Surrogate-model predictions

estimated r2SCAN+rVV10 run on fcc Au(100) deposited on hexagonal PtSn(10-10) finished: work of separation (WoS) = 1.9 J m⁻²
estimated r2SCAN+rVV10 run on P6/mmm NbB2(0001) on P63/mmc Ru(10-11) finished: work of separation (WoS) = 5.9 J m⁻²
estimated r2SCAN+rVV10 run on Ima2 Ca2Ga2O5(010) on R-3c TeO3(01-12) finished: work of separation (WoS) = 2.2 J m⁻²
estimated r2SCAN+rVV10 run on Fm-3m Ac(110) on F-43m InP(110) (remark: this method failed a lab check: work of separation) finished: work of separation (WoS) = 2.2 J m⁻²
estimated r2SCAN+rVV10 run on rhombohedral Bi(01-12) deposited on cubic ScAl3(111) finished: work of separation (WoS) = 1.4 J m⁻²
estimated r2SCAN+rVV10 run on rhombohedral Bi4Se3(0001) deposited on cubic HfN(100) finished: work of separation (WoS) = 1.4 J m⁻²
estimated r2SCAN+rVV10 run on orthorhombic Nb3B4(001) deposited on tetragonal Ta4N5(100) finished: work of separation (WoS) = 3.3 J m⁻²
estimated r2SCAN+rVV10 run on hexagonal MnAs(10-10) deposited on cubic CdS(100) (remark: this method failed a lab check: work of separation) finished: work of separation (WoS) = 1.3 J m⁻²
estimated r2SCAN+rVV10 run on P-62m Pd2Ge(10-10) on I4/mmm In(101) finished: work of separation (WoS) = 2.1 J m⁻²
estimated r2SCAN+rVV10 run on fcc Au(110) deposited on perovskite SrBiO3(010) (remark: this method failed a lab check: work of separation) finished: work of separation (WoS) = 1.3 J m⁻²
estimated r2SCAN+rVV10 run on cubic ZrB12(111) deposited on rhombohedral NaNO3(0001) (remark: this method failed a lab check: work of separation) finished: work of separation (WoS) = 1.6 J m⁻²
estimated r2SCAN+rVV10 run on tetragonal CuGaSe2(103) deposited on orthorhombic Sr2Sn(100) finished: work of separation (WoS) = 1.5 J m⁻²
estimated r2SCAN+rVV10 run on fcc Pd(100) deposited on rhombohedral Bi2Te2S(0001) (remark: this method failed a lab check: work of separation) finished: work of separation (WoS) = 1.5 J m⁻²
estimated r2SCAN+rVV10 run on monoclinic LuNbO4(22-1) deposited on tetragonal BiOF(001) finished: work of separation (WoS) = 1.1 J m⁻²
estimated r2SCAN+rVV10 run on cubic NaBr(110) deposited on cubic MgAl2O4(110) finished: work of separation (WoS) = 0.7 J m⁻²
estimated r2SCAN+rVV10 run on hexagonal Ta2GaC(0001) deposited on FeB-type ZrGe(001) finished: work of separation (WoS) = 3.9 J m⁻²
estimated r2SCAN+rVV10 run on orthorhombic FeAl3Si2(100) deposited on tetragonal WB(001) finished: work of separation (WoS) = 3.1 J m⁻²
estimated r2SCAN+rVV10 run on rhombohedral MgAl2Se4(0001) deposited on hexagonal perovskite Ba5Ta4O15(0001) finished: work of separation (WoS) = 0.3 J m⁻²
estimated r2SCAN+rVV10 run on orthorhombic VB(001) deposited on orthorhombic Ru5Si3(010) finished: work of separation (WoS) = 5.7 J m⁻²
estimated r2SCAN+rVV10 run on R32 Ni3Se2(10-11) on Pnma FeB(210) finished: work of separation (WoS) = 1.9 J m⁻²
estimated r2SCAN+rVV10 run on cubic YNiBi(110) deposited on tetragonal SnO2(100) finished: work of separation (WoS) = 1.8 J m⁻²
estimated r2SCAN+rVV10 run on cubic Cs2SnCl6(110) deposited on cubic La2Hf2O7(110) finished: work of separation (WoS) = 0.5 J m⁻²
estimated r2SCAN+rVV10 run on Fm-3m Ir(111) on Ia-3 AgSbF6(100) (remark: this method failed a lab check: work of separation) finished: work of separation (WoS) = 1.1 J m⁻²
estimated r2SCAN+rVV10 run on cubic YB12(111) deposited on hexagonal SrPd5(10-10) finished: work of separation (WoS) = 3.6 J m⁻²